ML-r2SCAN+rVV10 with HSE06 band edges gives R-3 BaSnF6(10-10) on Fd-3m MgAl2O4(110) a valence offset (film less substrate) of -3.34 eV. ML-r2SCAN+rVV10 with HSE06 band edges gives a CuGaO₂ (011̄2)/tetragonal BaTiO₃ (100) junction a valence offset (film less substrate) of 1.93 eV.